According to ML-r2SCAN+rVV10 with HSE06 band edges, Pm-3m PbTiO3(100) on R-3m Bi2Te3(0001) has a valence offset (film less substrate) of -0.58 eV.

According to ML-HSE06, Sc₂InSe₄ (Fd3̄m, #227) has a predicted band gap of 0.00 eV.

At the ML-r2SCAN+rVV10 level, Ag2CaI4 (I-4) (remark: without LO-TO splitting) shows a highest zone-center phonon of 178 cm-1.

At the ML-r2SCAN with HSE06 band edges level, AlGaAs₂(001) with a TaRu overlayer (remark: this method failed a lab check) shows an electron barrier of 0.91 eV.

According to ML-r2SCAN+rVV10 with HSE06 band edges, Fm-3m CsH(100) on R-3 MnTiO3(01-12), fit 2 has a valence offset (film less substrate) of 0.03 eV.

According to ML-r2SCAN, the (111) surface of CsBGe2F8 (P21/m) has a surface energy of 0.12 J/m2.

According to ML-r2SCAN, Ir₂BSb (Pmmn, #59) has a bulk modulus of 197 GPa.

At the ML-r2SCAN level, melt-quenched amorphous Al₀.₉₂Si₀.₀₈OxNy (N/(N+O) = 0.46) (remark: a learned potential made the glass) shows a static dielectric constant of 9.3.